Within ML-r2SCAN meta-GGA, La<sub>2</sub>MnS<sub>4</sub> (space group P2<sub>1</sub>/c, No. 14) (temperature: 300 K) is found to have a median v<sub>g</sub> (heat carriers) of 2.18 km s⁻¹.
Zn2Ni3O8 (space group C2/m) (at 300 K) was studied in ML-r2SCAN+U, where its median v<sub>g</sub> (heat carriers) equals 3.73 km s⁻¹.
Within ML-r2SCAN meta-GGA, potassium ditungstate (space group P-1, No. 2) (temperature: 300 K) is found to have a median v<sub>g</sub> (heat carriers) of 1.84 km s⁻¹.
ordered Ba<sub>3</sub>Si<sub>0.5</sub>Ge<sub>0.5</sub>C<sub>3</sub>N<sub>3</sub> (space group P-1, No. 2) (temperature: 300 K) was studied in ML-r2SCAN meta-GGA, where its median v<sub>g</sub> (heat carriers) equals 2.02 km s⁻¹.
Within ML-r2SCAN meta-GGA, BaIn12O19 (space group P63mc) (at 300 K) is found to have a median v<sub>g</sub> (heat carriers) of 2.37 km s⁻¹.
B<sub>2</sub>CdGeO<sub>6</sub> (space group Pbcn, No. 60) (temperature: 300 K) was studied in ML-r2SCAN meta-GGA, where its median v<sub>g</sub> (heat carriers) equals 3.11 km s⁻¹.
Within ML-r2SCAN meta-GGA, LaPdVO<sub>6</sub> (space group P-31c, No. 163) (temperature: 300 K) is found to have a median v<sub>g</sub> (heat carriers) of 2.61 km s⁻¹.
Within ML-r2SCAN meta-GGA, CsNdTa<sub>2</sub>O<sub>7</sub> (space group Ima2, No. 46) (temperature: 300 K) is found to have a median v<sub>g</sub> (heat carriers) of 2.28 km s⁻¹.